Calculated results with some random noise added

{"compound": "monoclinic HfO2", "system": "F atom occupying an O site beside Ba replacing a Hf atom", "method": "approximate HSE06", "remark": "the host may rearrange around Ba_Hf–F_O(+1)", "transition level above valence band (+1/-1) [eV]": 1.89}
{"compound": "2H-WS2", "system": "single Ta atom replacing W with a single Cl atom replacing S as its nearest neighbour", "method": "approximate HSE06", "complex binding energy for total charge 0 [eV]": 0.8}
{"compound": "hexagonal La2O3", "system": "C at an O site", "method": "approximate HSE06", "remark": "the host may rearrange around C_O(+2)", "transition level above valence band (+2/0) [eV]": 3.78}
{"compound": "wurtzite GaN", "system": "complex of a Cd atom occupying a Ga site and a vacancy on the N site", "method": "approximate HSE06", "binding energy of the neutral pair [eV]": 4.73}
{"compound": "HfSiO4", "space_group": "I41/amd", "system": "H at an interstitial site with a vacancy left by a missing Hf atom as its nearest neighbour", "method": "approximate HSE06", "remark": "the host may rearrange around v_Hf–H_i(+2); the host may rearrange around v_Hf(+2)", "binding energy with the Fermi level at the valence band's top [eV]": 0.72}
{"compound": "rock-salt MgO", "system": "N_O-Sc_Mg complex", "method": "approximate HSE06", "pair binding energy for a Fermi level at mid-gap [eV]": 0.51}
{"compound": "m-ZrO2", "system": "complex of a La_Zr substitution and titanium in place of one zirconium atom", "method": "approximate HSE06", "defect-pair binding energy for La_Zr(0) + Ti_Zr(0) → La_Zr–Ti_Zr(0) [eV]": 0.7}
{"compound": "monoclinic Ga2O3", "system": "N_O-V_Ga pair", "method": "approximate HSE06", "remark": "N_O–v_Ga can rearrange into a lower defect", "CBM-referenced depth of ε(+4/+3) [eV]": 2.29}
{"compound": "3C-SiC", "system": "B_C substitution next to B on the Si site", "method": "approximate HSE06", "binding energy evaluated at the valence band's top [eV]": 1.35}
{"compound": "wurtzite AlN", "system": "nearest-neighbour pair of the V_N defect and one Be atom in place of a host Al atom", "method": "approximate HSE06", "remark": "at or just beyond a band edge in HSE06", "depth of the -1/-2 level below the CBM [eV]": -0.06}
{"compound": "crystalline InGaZnO4, with Ga and Zn ordered in rows", "system": "first-neighbour pair formed by Sn on the In sublattice and the In vacancy", "method": "approximate HSE06", "remark": "the host may rearrange around v_In(0)", "binding energy of the neutral pair [eV]": 2.17}
{"compound": "GeO2", "system": "Si in interstitial configuration in charge state +4, α-quartz", "method": "approximate r2SCAN", "remark": "The lowest form's or the saddle's largest moves, in the smaller cell and then in HSE06, add up to over 0.8 Å, so HSE06's value is less sure", "migration energy (along [0 0 1]) [eV]": 1.73}
{"compound": "sphalerite-type CdTe", "system": "hydrogen interstitial", "method": "approximate HSE06", "+1/-1 level, VBM-referenced [eV]": 1.47}
{"compound": "cubic BN", "system": "C_B-Si_B complex", "method": "approximate HSE06", "remark": "at or just beyond a band edge in HSE06", "transition level above valence band (0/-1) [eV]": 5.98}
{"compound": "tetragonal SrTiO3", "system": "Al_Ti substitutional defect and the O vacancy on neighbouring sites", "method": "approximate HSE06", "remark": "sensitive to the host's soft mode; the perfect host can distort, which the reference lacks", "ε(+2/+1) − E_V [eV]": 1.18}
{"compound": "silicon", "system": "Al_Si-In_Si complex", "method": "approximate HSE06", "complex binding energy for total charge -2 [eV]": -0.7}
{"compound": "GaAs", "system": "Cu_int in the +1 charge state, zinc-blende", "method": "approximate r2SCAN", "hopping barrier for long-range diffusion (in all three dimensions) [eV]": 0.45}
{"compound": "InGaAs2", "system": "N(i) [0], ordered zinc-blende, unpaired electrons: 1", "method": "approximate r2SCAN", "remark": "In r2SCAN, at the highest saddle, a mostly filled level lies 0.45 eV above the host's conduction edge, so with that method's gap the defect may not hold this charge there", "hopping barrier for long-range diffusion (within the (0 0 1) plane) [eV]": 1.01}
{"compound": "wurtzite BeO", "system": "nearest-neighbour pair of B on the Be sublattice and one B atom in place of a host Be atom", "method": "approximate HSE06", "binding energy (positive if they attract) (B_Be(-1) + B_Be(-1) → B_Be–B_Be(-2)) [eV]": 1.23}
{"compound": "wurtzite ZnO", "space_group": "P63mc", "system": "F in place of one O atom paired with Si at a Zn site", "method": "approximate HSE06", "remark": "F_O–Si_Zn(+1) has rearranged away from the named sites; at or just beyond a band edge in HSE06", "transition level above valence band (+3/+1) [eV]": 2.57}
{"compound": "cubic Y2O3", "space_group": "Ia-3", "system": "Zr_Y substitution paired with Zr in place of one Y atom", "method": "approximate HSE06", "transition level above valence band (0/-1) [eV]": 5.15}
{"compound": "bixbyite Sc2O3", "system": "vacancy of Sc next to interstitial H", "method": "approximate HSE06", "remark": "the host may rearrange around v_Sc–H_i(+1)", "+1/0 charge-state transition energy above the VBM [eV]": 1.12}
{"compound": "α-quartz SiO2", "space_group": "P3221", "system": "nearest-neighbor pair of an extra, interstitial F atom and substitutional P on the Si sublattice", "method": "approximate HSE06", "remark": "F_i can rearrange into a lower defect", "fixed-charge binding energy (q = +1) [eV]": 0.06}
{"compound": "Rh", "system": "Co_Rh–V_Rh pair, fcc", "method": "approximate r2SCAN", "activation energy for migration (in all three dimensions) [eV]": 1.1}
{"compound": "ZnSe", "space_group": "F-43m", "system": "Ge_i, q = 0, zinc-blende", "method": "approximate r2SCAN", "migration enthalpy (in all three dimensions) [eV]": 0.34}
{"compound": "C", "space_group": "Fd-3m", "system": "complex of a Mg atom occupying a C site and a H interstitial", "method": "approximate HSE06", "binding energy with pair and constituents neutral [eV]": 3.98}
{"compound": "fcc Cu", "system": "Ti_Cu + V_Cu complex", "method": "approximate r2SCAN", "migration barrier (in all three dimensions) [eV]": 0.66}
{"compound": "germanium", "system": "single As atom replacing Ge directly beside the Bi_Ge substitutional defect", "method": "approximate HSE06", "thermodynamic charge transition level (+2/0) from the valence band [eV]": 0.15}
{"compound": "β-Si3N4", "system": "P on Si's site next to a vacancy of N", "method": "approximate HSE06", "remark": "P_Si–v_N can rearrange into a lower defect", "transition level above valence band (0/-3) [eV]": 4.5}
{"compound": "Al2O3", "space_group": "C2/m", "system": "interstitial Sb diffusion, θ-phase, charge -1", "method": "approximate r2SCAN", "diffusion barrier (along [0 1 0]) [eV]": 0.13}
{"compound": "Hf0.5Zr0.5O2 in hafnia's polar orthorhombic form, with Hf and Zr in alternate (001) planes", "system": "Mg_Hf-Y_Zr pair", "method": "approximate HSE06", "remark": "the host may rearrange around Mg_Hf–Y_Zr(+1); the host may rearrange around Mg_Hf–Y_Zr(0)", "thermodynamic charge transition level (+1/0) from the valence band [eV]": 1.03}
{"compound": "3C-GaP", "system": "nearest-neighbour pair of an interstitial H atom and one Zn atom in place of a host Ga atom", "method": "approximate HSE06", "association energy for Zn_Ga(-1) + H_i(-1) → Zn_Ga–H_i(-2) [eV]": -1.06}